# A fitted model's guesses for real and hypothetical materials

We ran ML-r2SCAN with HSE06 band edges on Ge vacancy in Cu2HgGeSe3S (space group Cm) (in the growth that favours it most) (remark: further charges may be stable) and found that its formation energy with Fermi level at valence band top (charge +2) is 2.2 eV.
When the Va(N) defect in orthorhombic magnesium silicon nitride (space group Pna21) (in the growth that favours it most) is calculated with ML-r2SCAN with HSE06 band edges (remark: further charges may be stable), the formation energy with Fermi level at valence band top (charge +2) is -1.5 eV.
When interstitial Sb in Sb2Se3 (space group Pnma) (in the growth that favours it most) is calculated with ML-r2SCAN+rVV10 with HSE06 band edges (remark: further charges may be stable), the formation energy with Fermi level at valence band top (charge +2) is 0.2 eV.
We ran ML-r2SCAN with HSE06 band edges on the S(F) defect in rhombohedral ZnPtF6 (space group R-3) (in the growth that favours it most) (remark: further charges may be stable) and found that its formation energy with Fermi level at valence band top (charge +2) is 1.9 eV.
We ran ML-r2SCAN with HSE06 band edges on the Va(As) defect in tetragonal Cd2SnCrAs4 (space group I-4) (in the growth that favours it most) (remark: further charges may be stable) and found that its formation energy with Fermi level at valence band top (charge +2) is 1.5 eV.
When the Al(Sn) defect in orthorhombic Ba2Sn (space group Pnma) (in the growth that favours it most) is calculated with ML-r2SCAN with HSE06 band edges (remark: further charges may be stable), the formation energy with Fermi level at valence band top (charge +2) is 1.0 eV.
When the Cd(i) defect in rhombohedral ordered Cd0.8Zn0.2Se (space group R3m) (in the growth that favours it most) is calculated with ML-r2SCAN+rVV10 with HSE06 band edges (remark: further charges may be stable), the formation energy with Fermi level at valence band top (charge +2) is -0.8 eV.
When interstitial O in BaGa2Ge2O8 (space group P21/c) (in the growth that favours it most) is calculated with ML-r2SCAN with HSE06 band edges (remark: further charges may be stable), the formation energy with Fermi level at valence band top (charge +2) is 1.2 eV.
We ran ML-r2SCAN+rVV10 with HSE06 band edges on the Se(Zn) defect in tetragonal Zn3BeSe4 (space group I-42m) (in the growth that favours it most) (remark: further charges may be stable) and found that its formation energy with Fermi level at valence band top (charge +2) is 0.9 eV.
When the Cl(F) defect in tetragonal strontium fluorobromide (space group P4/nmm) (in the growth that favours it most) is calculated with ML-r2SCAN with HSE06 band edges (remark: further charges may be stable), the formation energy with Fermi level at valence band top (charge +2) is 0.3 eV.
We ran ML-r2SCAN+rVV10 with HSE06 band edges on the P(S) defect in orthorhombic zirconium trisulfide (space group Cmcm) (in the growth that favours it most) (remark: further charges may be stable) and found that its formation energy with Fermi level at valence band top (charge +2) is 0.5 eV.
We ran ML-r2SCAN with HSE06 band edges on B vacancy in Rb2LiBO3 (space group C2) (in the growth that favours it most) (remark: further charges may be stable) and found that its formation energy with Fermi level at valence band top (charge +2) is 0.5 eV.